Estimated by a model fitted to DFT

Hf0.5Zr0.5O2 in hafnia's polar orthorhombic form, with Hf and Zr in alternate (001) planes, nearest-neighbor pair of substitutional F on the O sublattice and an Ag atom occupying a Zr site; ML-HSE06 (remark: shallow levels aren't counted); ε(-2/-4) measured down from the conduction band edge 0.1 eV
monoclinic HfO2, nearest-neighbour configuration of an interstitial Li atom and the W_Hf substitutional defect; estimated HSE06 (remark: shallow levels aren't counted); depth of the -2/-3 level below the CBM 0.14 eV
monoclinic ZrO2, vacancy left by a missing O atom next to a single Se atom replacing O; ML-predicted HSE06 (remark: shallow levels aren't counted); E_C − ε(-1/-2) 0.08 eV